Ge7CF32 (I-43m, cubic) / ML-DFT-r2SCAN / hole eff. mass: 29.2 m_e
amorphous (MgO)0.524(Al2O3)0.19(SiO2)0.286 / ML-DFT-r2SCAN (remark: a learned potential made the glass) / formation energy E_f: -2.98 eV per atom
amorphous Zr0.87Al0.13O1.07N0.576 / ML-r2SCAN+rVV10 (remark: a learned potential made the glass) / density: 5.34 g/cm3
Ni2Tl2RbF7 (I4/mmm, tetragonal) / ML-r2SCAN+U / hole eff. mass: 3.05 m_e
Pd4In4LiGeSb3 (R3m, rhombohedral) / ML-r2SCAN+rVV10 / estimated energy gap: 0.00 eV
LaYO3(110) deposited on CaSO4(010) / ML-r2SCAN+rVV10 with HSE06 band edges / valence-band offset (film minus the substrate): 2.10 eV
Ca2Au6Ge (P-3m1), (0001) surface / ML-DFT-r2SCAN / electron work function: 3.96 eV
amorphous Co85Sc15 oxide / ML-DFT-r2SCAN (remark: a learned potential made the glass) / zero-frequency dielectric constant: 14.8
Y3GdO6 (C2, monoclinic) / ML-r2SCAN and HSE06 / optical dielectric constant: 3.61
SnGa3O(100) slab (Pm-3m, cubic) / ML-DFT-r2SCAN / CO adsorption energy (r2SCAN): -0.40 eV
MoN (Pnma, orthorhombic) / ML-DFT-r2SCAN / bulk resistivity at room temperature: 36.4 uOhm cm
Sr-terminated SrHfO3(101) (orthorhombic perovskite structure) with a Cu(001) overlayer / ML-r2SCAN+rVV10 (remark: this method failed a lab check) / interfacial work of separation: 1.09 J m⁻²